Formula & Space group & Functional & low-frequency dielectric constant \\
\hline
Mg$_{2}$SZrO$_{6}$ & P2$_{1}$/c & ML-r2SCAN+U and HSE06 & 18.9 \\
SiSeS5 & P1 & ML-r2SCAN and r2SCAN+rVV10 & 5.38 \\
Cs$_{2}$NdScTe$_{4}$ & P$\bar{3}$ & ML-r2SCAN meta-GGA & 13.4 \\
GeB$_{2}$O$_{5}$ & P1 & ML-r2SCAN and r2SCAN+rVV10 & 4.21 \\
Rb$_{2}$Pd$_{2}$WF$_{12}$ & Pnma & ML-r2SCAN meta-GGA & 6.38 \\
BaGeTeO6 & P312 & ML-r2SCAN meta-GGA & 9.5 \\
CaSr$_{2}$CoO$_{5}$ & I4/mcm & ML-r2SCAN+U and HSE06 & 19.9 \\
SrGe2O5 & Cmce & ML-r2SCANh & 15.6 \\
Hf2TiO6 & P42/mnm & ML-r2SCAN meta-GGA & 48.2 \\
LuBiTe$_{3}$ & R3m & ML-r2SCAN+rVV10, with PBEsol's ε∞ & 35.4 \\
CdMn$_{3}$O$_{7}$ & P6$_{3}$cm & ML-r2SCAN+U and HSE06 & 13.3 \\
CuNb$_{3}$F$_{18}$ & Ama2 & ML-r2SCAN meta-GGA & 7.6 \\